Calculated results with some random noise added

approximate HSE06 gives molybdenum on the indium site next to a hydrogen interstitial in bixbyite indium oxide a binding energy (positive if they attract) (Fermi level at the conduction band's bottom) of -0.44 eV. approximate HSE06 gives beryllium on the aluminum site next to carbon on the arsenic site in zinc-blende aluminum arsenide a binding energy (positive if they attract) (Be_Al(-1) + C_As(-1) + h⁺ → Be_Al–C_As(-1)) of 0 eV. approximate HSE06 gives Si on Hf's site next to interstitial H in HfSiO4 in I41/amd a binding energy (positive if they attract) (Si_Hf(0) + H_i(-1) → Si_Hf–H_i(-1)) of 2.34 eV. approximate HSE06 gives Al on Si's site next to Mg on Si's site in 4H-SiC in P63mc a binding energy (positive if they attract) (between neutral defects) of 0.84 eV. approximate HSE06 gives gallium on the silicon site next to tin on the silicon site in alpha-quartz silica in P3<sub>2</sub>21 a binding energy (positive if they attract) (Ga_Si(-1) + Sn_Si(0) → Ga_Si–Sn_Si(-1)) of -0.43 eV. approximate HSE06 gives C on O's site next to Y on Al's site in alpha-Al2O3 in R-3c (remark: C_O–Y_Al(-2) has rearranged away from the named sites) a binding energy (positive if they attract) (C_O(-2) + Y_Al(0) → C_O–Y_Al(-2)) of 0.56 eV. approximate HSE06 predicts that fluorine on the oxygen site next to lanthanum on the hafnium site in ferroelectric orthorhombic hafnium oxide has a binding energy (positive if they attract) (between neutral defects) of 5.72 eV. approximate HSE06 gives hafnium on the lanthanum site next to zirconium on the lanthanum site in A-lanthanum oxide (remark: a level of Hf_La(0) may be missing; a level of Zr_La(0) may be missing) a binding energy (positive if they attract) (between neutral defects) of 0.79 eV. approximate HSE06 gives an oxygen-site vacancy next to a zinc-site vacancy in IGZO in P2/m (an ordered alloy) (remark: the host may rearrange around v_Zn(0)) a binding energy (positive if they attract) (between neutral defects) of 4.32 eV. approximate HSE06 gives lanthanum on the zirconium site next to niobium on the zirconium site in monoclinic zirconia in P2<sub>1</sub>/c a binding energy (positive if they attract) (La_Zr(-1) + Nb_Zr(-1) → La_Zr–Nb_Zr(-2)) of 0.06 eV. approximate HSE06 predicts that fluorine on the oxygen site next to an oxygen-site vacancy in tetragonal strontium titanate (remark: sensitive to the host's soft mode; the perfect host can distort, which the reference lacks) has a binding energy (positive if they attract) (F_O(+1) + v_O(+2) → F_O–v_O(+3)) of -0.03 eV. approximate HSE06 gives oxygen on the nitrogen site next to silicon on the aluminum site in 2H-aluminum nitride a binding energy (positive if they attract) (O_N(-1) + Si_Al(+1) + e⁻ → O_N–Si_Al(-1)) of 1.8 eV.